Formula & Space group & System & Functional & Result \\
\hline
orthorhombic VY$_{3}$Te$_{6}$ & Cmc2$_{1}$ & - & ML-r2SCAN+U shifted to the HSE06 gap & 589 nm refractive index 3.11 \\
C13H18F4O2 & P-1 & - & ML-r2SCAN+rVV10 shifted to the HSE06 gap & direct optical absorption onset E$_{onset}$ at 10 μm⁻¹ 5.96 eV \\
orthorhombic Bi$_{2}$Zn$_{3}$Be$_{2}$Te$_{7}$ & Pna2$_{1}$ & - & ML-HSE & refractive index 3.10 \\
tetragonal Sn$_{10}$AgAs$_{2}$Se$_{13}$ & I4/m & - & ML-r2SCAN+rVV10 & cohesive energy (E$_{coh}$) 3.40 eV atom⁻¹ \\
monoclinic AuC$_{3}$SH$_{5}$Br & P2$_{1}$/m & - & ML-r2SCAN+rVV10 shifted to the HSE06 gap & 589 nm refractive index 2.09 \\
monoclinic AlPdTeO$_{6}$ & C2/c & calculated at 300 K & ML-r²SCAN & 50% thermal conductivity accumulation frequency 78.5 cm⁻¹ \\
orthorhombic Mg$_{5}$H$_{2}$WO$_{9}$ & Pmc2$_{1}$ & - & ML-HSE & predicted SOC-corrected band gap 4.78 eV \\
tetragonal NpCdAg$_{2}$F$_{8}$ & I$\bar{4}$ & - & ML-r²SCAN & energy offset of the next same-spin conduction band 0.05 eV \\
trigonal Tl$_{2}$Sb$_{3}$Te$_{3}$Br$_{7}$ & P3m1 & - & ML-r2SCAN shifted to the HSE06 gap with spin–orbit coupling & 589 nm refractive index 3.77 \\
monoclinic CaB$_{12}$C$_{2}$ & P2$_{1}$/m & - & ML-r²SCAN & lattice vibrational free energy at 1000 K -9 meV per atom \\
monoclinic Ca$_{3}$Sn$_{4}$As$_{3}$Pd$_{4}$Au$_{9}$ & Cm & - & ML-r²SCAN & 12 component of the elastic stiffness tensor in Voigt notation 74 GPa \\
monoclinic VZnS$_{3}$ & C2/c & - & ML-r2SCAN+U & band-gap shift per unit pressure -16 meV/GPa \\
Na2Pu4In3Pd2S12 & R3m & neutral Na vacancy, Na-rich & ML-r²SCAN & net magnetic moment change Δμ -1.48 μB \\
triclinic C$_{13}$H$_{13}$F$_{2}$BrN$_{2}$ & P$\bar{1}$ & - & ML-r2SCAN+rVV10 & cohesive energy (E$_{coh}$) 4.82 eV atom⁻¹ \\
tetragonal Sr$_{2}$IrCeO$_{2}$Se$_{2}$ & P4mm & - & ML-r²SCAN & cohesive energy (E$_{coh}$) 5.56 eV atom⁻¹ \\
RbYSeS & P63mc & - & ML-r2SCAN+rVV10 shifted to the HSE06 gap & index of refraction at 589 nm for light polarized perpendicular to the c-axis 2.34 \\